ML estimates for possibly hypothetical materials (not first-principles results).

a-SiO2/a-HfO2 (oxide layer: 75% Sr + 25% Bi) was studied in ML-r²SCAN (remark: a learned potential made the glass; this method failed a lab check; the HfO2 is largely crystalline), where its ΔV_th equals -1.141 V. Cu2ZnSiSe2S2 (Pmn21) was studied in ML-r²SCAN, where its hole mass equals 0.85 m₀. CaF2-type NiSi2(111) deposited on trigonal La2O3(0001) was studied in ML-r2SCAN+rVV10 with HSE06 band edges (remark: this method failed a lab check), where its electron barrier height equals 1.60 eV. I4O5(PO4)2 (P1) was studied in ML-r2SCAN+U, where its hole mass equals 3.9 m₀.